However they are worded, all statements below give machine-learned estimates of the named method's results, not calculations or measurements. Some random noise has been added.

Entry for a vacant site bordered by three Ga and one B in substitutional positions in diamond-cubic Ge (Fd-3m): surrogate HSE06 hybrid DFT cluster binding energy (isolated neutral vacancy and dopants minus the neutral cluster) = 1.7 eV.
With the surrogate r2SCAN meta-GGA functional, the interface segregation energy (referenced to the dopant inside the semiconductor, negative if the best interface site attracts it) for the ZrOs/Si(001) heterointerface hosting Sn on a host lattice site (remark: an idealized interface) works out to about -0.50 eV.
For a complex of a single As atom replacing W and an adsorbed Pd atom at nearest-neighbour separation in monolayer WSe2, surrogate HSE06 hybrid DFT gives the pair binding strength (energy by which the neutral pair lies below its separate neutral constituents) as 2.7 eV.
For the film-substrate work of separation (including relaxation, with the impurity remaining on the surface where it is more stable) for the Pb(111)/rock salt-structured NaCl(110) interface with Cr at a dose of 1.0e15 cm^-2 (remark: this method failed a lab check: a work of adhesion's change between two substrates), the surrogate r2SCAN+rVV10 value is about 0.3 J m-2.
Going by surrogate HSE06 hybrid DFT, the capture energy (drop in energy on adding one neutral interstitial to the neutral cluster) for the complex formed when an interstitial Fe atom joins the vacancy-dopant cluster InV in diamond cubic silicon (Fd-3m) should be 2.4 eV.
When a layer of W(110) on a substrate of Fe2P-structured Pd2Si(11-21) with Ti at 0.88 monolayer coverage sandwiched between them (remark: not checked against measurements) is treated with surrogate r2SCAN meta-GGA, the relaxed interfacial work of separation is 3.5 J m-2.
For reference, the surrogate HSE06 hybrid DFT binding energy (positive if they attract) (between neutral defects) for Zn incorporated on the Ga sublattice adjacent to interstitial S in zinc-blende GaP is 0.8 eV.
Result for Cu(111) on rutile-structured RuO2(100) with 3.6 O atoms per square nanometre where the two meet (remark: not checked against measurements), surrogate r2SCAN meta-GGA level, work of separation after relaxation: 1.4 J m-2.
Question: For Mn on Si's site next to Y on Si's site in zinc-blende SiGe (F-43m, an ordered alloy), what is the binding energy (positive if they attract) (between neutral defects) in surrogate HSE06 hybrid DFT? Answer: 1.3 eV.
The value we adopt for the surrogate r2SCAN meta-GGA interfacial dopant segregation energy of an interstitial Pt atom at the buried interface of HfGe2-covered Si(110) (remark: an idealized interface) is about -2.6 eV.
Note on an overlayer of Ag(001) on rock salt-structured TiN(001) with 5.0 atoms/nm² of Cl at the buried interface (remark: this method has passed no lab check, and failed one on pairs that react): separation energy per unit area (after relaxation, impurity kept on the side that minimizes the energy) with surrogate r2SCAN+rVV10 is 0.94 J m-2.
In the case of the complex formed when one Zr atom in an interstitial position joins a vacancy with two Ge on neighbouring lattice sites in diamond cubic Si (No. 227) (remark: all defects neutral), the incremental interstitial binding energy from surrogate HSE06 hybrid DFT is 3.6 eV.
